# Surrogate-model predictions

We ran ML-r2SCAN+rVV10 with HSE06 band edges on cubic C(100) with a Pt2B(0001) overlayer, coincidence cell 2 (remark: this method failed a lab check) and found that its electron barrier is 4.5 eV.
When MgO(100) with a Cu(110) overlayer is calculated with ML-r2SCAN+rVV10 with HSE06 band edges (remark: this method failed a lab check), the electron barrier is 3.1 eV.
When Pnma PtSi(100) on Pnma Ca2Si(100) is calculated with ML-r2SCAN+rVV10 with HSE06 band edges (remark: this method failed a lab check), the electron barrier is 0.5 eV.
When SiC(110) (F-43m) with a NdB6(111) overlayer is calculated with ML-r2SCAN+rVV10 with HSE06 band edges (remark: this method failed a lab check; 4f levels left out), the electron barrier is 0.6 eV.
When tetragonal SnS2(100) with an AlB2-type YSi2(10-10) overlayer is calculated with ML-r2SCAN+rVV10 with HSE06 band edges (remark: this method failed a lab check), the electron barrier is -0.1 eV.
When InNbO4(11-1) with a TiSi(210) overlayer is calculated with ML-r2SCAN+rVV10 with HSE06 band edges (remark: this method failed a lab check), the electron barrier is 1.0 eV.
We ran ML-r2SCAN+rVV10 with HSE06 band edges on RuTe2(100) with a MoP(10-10) overlayer (remark: this method failed a lab check) and found that its electron barrier is -0.4 eV.
When Al5C3N(0001) with a Pt(100) overlayer is calculated with ML-r2SCAN+rVV10 with HSE06 band edges (remark: this method failed a lab check), the electron barrier is 1.1 eV.